Estimates, from a fitted model

For each compound: ML-estimated forbidden gap [electronvolts]; ML-estimated Young's modulus [gigapascals]
Ce1.8La1.2FeGaS7 is 1.71 73
V2Cr3Fe2BiO14 is 1.66 132
Ba2SrMoO6 is 2.84 107
Al0.48In0.52P is 2.30 103
BeGeAs2 is 1.44 128
In0.9Ga0.1CuGeSe4 is 1.46 54
K2Hg3Te4 is 1.48 24.8
NdSbPt is 0.17 119
Bi1.96Ca0.04Se3 is 0.40 48.5
Li0.82Ag0.18AlSe2 is 3.32 48.6
Ga1.13Fe0.87S3 is 1.38 63
BaMoP2S4O4 is 1.79 47.9
KRhW2O8 is 2.06 72
tetragonal CaFMgTe (space group No. 129) is 2.42 68
Rb0.2K1.8ReBr6 is 1.97 17.7
monoclinic Cs2CuF4 (space group No. 14) is 3.40 30.9
BaCo1.84Cu0.16P2O8 is 3.14 87
Tb0.39Lu0.61VO4 is 3.58 141
LiGaAl4Se8 is 3.16 51
Ba2CuTe3 is 1.10 45.4
Sn3P2S8 is 2.36 30.5
Pt0.8Hf0.2F4 is 2.67 39.7
Pb0.9Ca0.1O is 2.40 46.0
ZnTeO3·H2O is 4.13 51